Machine-learning estimates for materials that may not exist.

Zn5Na (space group #63) | ML-DFT-r2SCAN | imaginary part of the interband dielectric function at 2 eV: 32.5
PuPdCd2O6 (space group #12) | ML-DFT-r2SCAN | estimated Eg^dir: 0.74 eV
As7PN8O8 (space group #14) | ML-DFT-PBEsol | magnetization M: 0.000 Bohr magnetons per atom
thallium(I) hexafluorosilicate (Tl2SiF6) (space group #166) | ML-r2SCANh | ρ_calc: 6.36 g/cm3
Ga2Mo3TaC2 (space group #156) | ML-DFT-r2SCAN | ρλ: 11.5 ×10⁻¹⁶ Ω m²
Au(111) grown on Ru(0001) | ML-r2SCAN+rVV10 | closest atomic contact across the interface: 2.69 Å
Ni(111)/orthorhombic perovskite-type LaGaO3(010) | ML-r2SCAN+rVV10 | metal–substrate distance: 1.61 Å
AuAg2CdCs5Cl8 (space group #12) | ML-r2SCAN with spin–orbit coupling | r2SCAN band gap with spin-orbit coupling: 3.07 eV
lead(IV) sulfide (PbS2) (space group #186) | ML-DFT-HSE06 | estimated Eg^dir: 1.14 eV
RuRbH2Cl8 (space group #2) | ML-r2SCAN+rVV10 shifted to the HSE06 gap | index of refraction at 589 nm: 2.60
Ga2Cu4Ca3 (space group #12) | ML-DFT-r2SCAN | imaginary part of the interband dielectric function at 2 eV: 12.6
AgGa3Sr2Ge4 (space group #115) | ML-DFT-r2SCAN | volume per atom: 21.6 Å³/atom